At the ML-r²SCAN+rVV10 level, a P4/nmm TaMoN(001)/P63/mmc InGaO3(11-20) stack shows an interface dipole of -1.01 eV. According to ML-r²SCAN+rVV10, a Pm-3m SrTiO3(100)/F-43m TiCoSb(110) stack has an interface dipole of -0.37 eV. At the ML-r²SCAN+rVV10 level, P42/mnm SnO2(110) on I4/mmm Ca4Bi2O(001) shows an interface dipole of 1.82 eV. According to ML-r²SCAN+rVV10, Pnma Ba3GeO(010) on Fd-3m ZnGa2O4(100) has an interface dipole of -2.96 eV. According to ML-r²SCAN+rVV10, a Fm-3m CaS(100)/R-3m RbHoSe2(10-14) stack has an interface dipole of -0.12 eV. At the ML-r²SCAN+rVV10 level, an I4/mcm CuAl2(110)/I4/mcm SrS2(112) stack shows an interface dipole of 1.28 eV. According to ML-r²SCAN+rVV10, a P4/nmm BiOCl(001)/R-3m Sr3P2O8(01-12) stack, fit 2 has an interface dipole of 0.28 eV. According to ML-r²SCAN+rVV10, a P4/mcc NbTe4(110)/P63mc AlN(10-10) stack has an interface dipole of -0.48 eV. At the ML-r²SCAN+rVV10 level, a Fm-3m Cs2SnCl6(110)/Pnma BaCl2(100) stack shows an interface dipole of -0.49 eV. At the ML-r²SCAN+rVV10 level, a P42/mnm GeO2(110)/R-3m SrZrN2(10-14) stack shows an interface dipole of 2.68 eV. At the ML-r²SCAN+rVV10 level, a P-3m1 MgCl2(0001)/Fm-3m CaF2(111) stack shows an interface dipole of -0.11 eV. According to ML-r²SCAN+rVV10, a Cmc21 Bi2GeO5(100)/Pm-3m RbGeI3(100) stack has an interface dipole of -0.28 eV.